Estimates, from a fitted model

For each compound: ML-estimated photoelectric threshold [electronvolts]; ML-estimated band gap [electron-volts]; ML-estimated volume per atom [Å³ per atom]
TlGdSn2S6: 5.83 1.56 24.0
AgSbN2: 5.47 1.34 14.89
Cs0.98S0.02: 6.00 3.37 108.8
Sr5P6Zn4: 4.13 1.53 23.5
CsK2P: 1.74 1.14 35.0